Surrogate-model predictions for real and hypothetical materials.

## BaCdS2 [P4/nmm]
ML-r²SCAN+rVV10 results
hole effective mass in the ab plane: 0.72 m_e

## ULa3Rb4S8 [#166]
ML-r²SCAN+rVV10 results
hole effective mass in the ab plane: 7.8 m_e

## FrWBr$_{3}$ [P6$_{3}$/mmc, hexagonal]
ML-r²SCAN+U+rVV10 results
hole effective mass in the ab plane: 4.3 m_e

## AgZnVO$_{4}$ [I$\bar{4}$, tetragonal]
ML-r²SCAN results
hole effective mass in the ab plane: 4.7 m_e

## Zn$_{3}$Al$_{2}$Te$_{6}$ [R3, rhombohedral]
ML-r²SCAN results
hole effective mass in the ab plane: 1.04 m_e

## Sr12Fe2Ni4O21 [R-3]
ML-r²SCAN+U results
hole effective mass in the ab plane: 11.1 m_e

## La$_{3}$LuHgS$_{7}$ [P4/nmm, tetragonal]
ML-r²SCAN results
hole effective mass in the ab plane: 0.68 m_e

## RbSnSbF$_{6}$ [P3, trigonal]
ML-r²SCAN results
hole effective mass in the ab plane: 4.8 m_e

## CaZn$_{6}$NiSe$_{8}$ [P4/mmm, tetragonal]
ML-r²SCAN+U results
hole effective mass in the ab plane: 0.74 m_e

## SrB$_{2}$O$_{4}$ [R$\bar{3}$c, rhombohedral]
ML-r²SCAN results
hole effective mass in the ab plane: 2.60 m_e

## LiScGe$_{2}$S$_{6}$ [P$\bar{3}$1c, trigonal]
ML-r²SCAN+rVV10 results
hole effective mass in the ab plane: 2.07 m_e

## inverse spinel NiAl$_{2}$O$_{4}$ [P4$_{1}$22, tetragonal]
ML-r²SCAN+U results
hole effective mass in the ab plane: 6.8 m_e